## TiAu6Zn (C2/m)
ML-DFT (r2SCAN) results
formation energy with spin-orbit coupling: -0.23 eV/atom

## Ba8ZnIr2 (C2/m)
ML-r2SCAN+rVV10 results
formation energy with spin-orbit coupling: -0.11 eV/atom

## InY6Te3Po2 (C2/m, monoclinic)
ML-r2SCAN+rVV10 results
formation energy with spin-orbit coupling: -1.31 eV/atom

## MoTa6Hf6Se20S6 (Imm2, orthorhombic)
ML-r2SCAN+rVV10 results
formation energy with spin-orbit coupling: -1.25 eV/atom

## double perovskite OsCaSr2O6
ML-DFT (r2SCAN) results
formation energy with spin-orbit coupling: -2.54 eV/atom

## Zn2PtPdBa6 (P2_1/c, monoclinic)
ML-DFT (r2SCAN) results
formation energy with spin-orbit coupling: -0.39 eV/atom

## CuPdNb2 (P4/mmm, tetragonal)
ML-DFT (r2SCAN) results
formation energy with spin-orbit coupling: -0.14 eV/atom

## Mn2Dy3 (R-3, rhombohedral)
ML-DFT (r2SCAN) results
formation energy with spin-orbit coupling: 0.02 eV/atom

## Pb7Sb2F20 (C2, monoclinic)
ML-r2SCAN+rVV10 results
formation energy with spin-orbit coupling: -2.50 eV/atom

## Pd4BaP3 (P4/mmm, tetragonal)
ML-DFT (r2SCAN) results
formation energy with spin-orbit coupling: -0.67 eV/atom

## Sn4PdRh3Y2 (P-4m2, tetragonal)
ML-DFT (r2SCAN) results
formation energy with spin-orbit coupling: -0.71 eV/atom

## NaK3Se8O18 (P2/m, monoclinic)
ML-DFT (r2SCAN) results
formation energy with spin-orbit coupling: -1.11 eV/atom